Estimates for ideal, clean interfaces

Compound  Method  Remark  Work of separation [J/m²]
Fm-3m LaTe(100) on I4/mmm Ca4Bi2O(001)  surrogate r2SCAN+rVV10  this method failed a lab check: work of separation  1.07
orthorhombic SrSn(010)/antifluorite Rh₂P(111) stack  surrogate r2SCAN+rVV10  -  1.59
rock-salt PaN(111)/orthorhombic SrZnO₂(001) stack  surrogate r2SCAN+rVV10  this method failed a lab check: work of separation  3.96
antiperovskite Ti₃InN(100)/tetragonal InGaAs₂(100) [zincblende (110)] stack  surrogate r2SCAN+rVV10  this method failed a lab check: work of separation  2.09